Task: estimate the ML-r2SCAN+rVV10 result for monoclinic Bi<sub>3</sub>SbS<sub>6</sub> (P2<sub>1</sub>/m) (temp. 300 K).
Answer: isotopically pure κ<sub>ph</sub> 0.89 W/m-K